Machine-learning estimates, not calculations

Compound  Theory  Interfacial work of separation [J/m2]
P-3m1 Ho2O2Se(01-11) on P42/mnm TiO2(100)  ML-r2SCAN+rVV10  0.84
Fddd TiSi2(010)/Pm-3m RuAl(110)  ML-r2SCAN+rVV10  3.85